A fitted model's guesses for known or invented materials.

ML-r²SCAN run on intermetallic Ba₃Au₂In₇ (space group R3̄m) finished: formation energy from the elements = -0.55 eV per atom
ML-r²SCAN run on CaScIrO₆ (calcium scandium iridium oxide) (space group P3̄1c) finished: formation energy from the elements = -2.08 eV per atom
ML-r²SCAN run on CaH(OH) (space group P4/nmm) finished: formation energy from the elements = -1.54 eV per atom
ML-r²SCAN run on Sc4IrP3 (space group Pmmm) finished: formation energy from the elements = -1.44 eV per atom
ML-r²SCAN+rVV10 run on intermetallic Ir₂Zn (space group P3̄m1) finished: formation energy from the elements = -0.09 eV per atom
ML-r²SCAN run on intermetallic Mg₃V₄In (space group P6₃/mcm) finished: formation energy from the elements = 0.10 eV per atom
ML-r²SCAN run on Co7Pd (space group Fm-3m) finished: formation energy from the elements = 0.07 eV per atom
ML-r²SCAN run on intermetallic LaNi₄Ga (space group Cmmm) finished: formation energy from the elements = -0.41 eV per atom
ML-r²SCAN+rVV10 run on Cs₂AsCl₅ (space group I4mm) finished: formation energy from the elements = -1.64 eV per atom
ML-GGA-PBEsol run on intermetallic Hf₄Co₅Bi₃ (space group P6/mmm) finished: formation energy from the elements = -0.24 eV per atom
ML-r²SCAN+rVV10 run on Zn(ClO2)2·6H2O (space group P42/nmc) finished: formation energy from the elements = -0.91 eV per atom
ML-r²SCAN+U+rVV10 run on Rb₉Cr₄Ag₃Br₆Cl₁₈ (space group Fm3̄m) finished: formation energy from the elements = -1.65 eV per atom
ML-r²SCANh run on Sr₇Ir₄O₁₅ (strontium iridium oxide) (space group R32) finished: formation energy from the elements = -2.14 eV per atom
ML-HSE run on ZnLu₂SiAs₄ (space group P222₁) finished: formation energy from the elements = -0.83 eV per atom
ML-r²SCAN run on MgAu₂GeS₄ (space group P6̄2m) finished: formation energy from the elements = -0.53 eV per atom
ML-r²SCAN run on intermetallic Ti₂Nb₅V (space group I4/mmm) finished: formation energy from the elements = 0.06 eV per atom
ML-r²SCAN run on CsRuInH6 (space group P312) finished: formation energy from the elements = -0.17 eV per atom
ML-r²SCAN run on intermetallic FeGa₂Bi (space group P4₂/m) finished: formation energy from the elements = 0.08 eV per atom
ML-r²SCAN run on Ta₂Mn₂V₃Zn₄Rh (space group P6₃mc) finished: formation energy from the elements = -0.17 eV per atom
ML-r²SCAN+U+rVV10 run on LiSmO₂ (lithium samarium oxide) (space group P2₁/c) finished: formation energy from the elements = -3.15 eV per atom
ML-r²SCAN run on intermetallic La₁₂Pd₃In₂ (space group P1) finished: formation energy from the elements = -0.46 eV per atom
ML-r²SCAN run on Nd₃P₂Te (space group P3̄m1) finished: formation energy from the elements = -1.84 eV per atom
ML-r²SCAN run on Ga₂F₅ (gallium fluoride) (space group C2/c) finished: formation energy from the elements = -2.66 eV per atom
ML-r²SCAN run on TlCd₂SbO₆ (space group R3) finished: formation energy from the elements = -1.30 eV per atom
ML-r²SCAN run on Cs3NpMo2O10 (space group P-1) finished: formation energy from the elements = -2.51 eV per atom
ML-r²SCAN+rVV10 run on CdAl₂SnAs₄ (cadmium aluminum tin arsenide) (space group I4̄2m) finished: formation energy from the elements = -0.37 eV per atom
ML-r²SCAN+rVV10 run on ordered Al₀.₅Ga₀.₅Te₀.₅Se₀.₅ (space group P6₃mc) finished: formation energy from the elements = -0.59 eV per atom
ML-HSEsol run on HfAlPb₂BrCl (space group P4̄m2) finished: formation energy from the elements = -0.63 eV per atom
ML-r²SCAN run on Ag₃TeS (space group P1̄) finished: formation energy from the elements = -0.05 eV per atom
ML-r²SCAN+U run on CeTaO4 (space group I41/a) finished: formation energy from the elements = -3.59 eV per atom
ML-r²SCAN run on intermetallic La₆AgZn (space group I4/mmm) finished: formation energy from the elements = -0.13 eV per atom
ML-r²SCAN run on CaPtGe₃ (calcium platinum germanide) (space group I4mm) finished: formation energy from the elements = -0.59 eV per atom